Estimates, from a fitted model

For each compound: ML-estimated band gap [eV]; ML-estimated bulk modulus [gigapascals]; ML-estimated Young's modulus [GPa]; ML-estimated formation enthalpy [eV/atom]
Ag2 Li1 Nb1 Se4 = 1.98 16.6 23.0 -0.65
Mg2BrN = 3.70 78 134 -1.28
Bi1 K1 Te2 (Fm-3m) = 0.56 28.4 39.5 -0.60
Gd0.6Sc0.4AgSe2 = 1.41 58 62 -1.31
Al3FeO6 = 2.94 217 307 -3.00
Ba2CuAsSe3.95S0.05 = 1.62 39.1 51 -1.25
Tl2Hg3S3.99Se0.01 = 2.04 27.0 28.9 -0.28
Mg0.34Fe0.66CO3 = 3.50 116 129 -1.82
Pr4Ge3Se6O6 = 2.42 67 79 -2.19
N1 S1 Sr3 = 1.53 54 85 -1.36
Cs2 Ge1 S4 Sr1 (I-42m) = 3.67 23.5 26.1 -1.48
Zn0.3Co0.7Cr2Se4 = 0.85 76 88 -0.67
Ag8 Be1 Ge1 S3 Te4 = 0.91 45.3 34.5 -0.23
Ag3 C6 Fe1 N6 = 4.07 28.5 27.3 0.35
LaSe0.77S1.23 = 1.59 69 91 -2.07
Co1 Hg3 Rb5 S11 Sb3 = 1.89 23.0 27.2 -0.73
BiOBr0.1I0.9 = 1.71 36.8 48.3 -0.99
Ge0.7Sn0.3Sb6Te10 = 0.36 34.5 47.0 -0.15
Mg(TaF6)2 = 7.45 27.3 49.4 -3.43
Mg2C = 1.62 98 196 -0.06
B2 O3 Se2 Zn2 = 4.10 43.6 54 -1.67
Ga8 Sr1 Te13 = 1.14 29.7 40.2 -0.62
Ag1 Cl6 Hg2 Sb1 = 2.94 20.6 20.1 -0.78
ReSrFO4 = 3.84 44.2 63 -2.54
B1 In1 Te4 Zn1 = 1.51 35.7 51 -0.25
Be3 Gd6 O14 Ti1 = 4.39 145 173 -3.54
Ba1 Ga1 S4 Tl1 = 2.76 32.0 42.7 -1.17
AlN0.92As0.08 = 4.91 189 281 -1.52
Cs2Pb0.91Bi0.09I5.91 = 1.61 10.7 13.9 -1.05
Ge1 Te5 Zn2 = 0.77 32.4 44.5 -0.34
Ti2P1.6As0.4O9 = 3.43 65 110 -2.76
Cl7 Sb3 Te5 = 1.69 19.5 23.4 -0.56